Estimates for ideal, clean interfaces

film of TaO2(110) on ZrTe(10-10); surrogate r2SCAN+rVV10; work per unit area to separate the interface into two free surfaces: 0.5 J/m2
film of Ga2AsP(100) [zincblende (110)] on LaScO3(100); surrogate r2SCAN+rVV10; work per unit area to separate the interface into two free surfaces: 1.4 J/m2